Estimates, from a fitted model

Each compound, then its ML-estimated bandgap [eV]
La1 Mn1 O1 S1 is 1.52
Pb6 S21 Tm10 is 1.86
Ba1 K2 Si1 Te4 is 2.14
Ag10 B4 Hg2 S13 is 1.96
Cu0.97Zn0.03F2 (P2_1/c) is 3.75
KZr2Se6 is 1.16
K2 Nb2 O7 Sr1 is 3.40
Pt1 S6 V3 is 0.33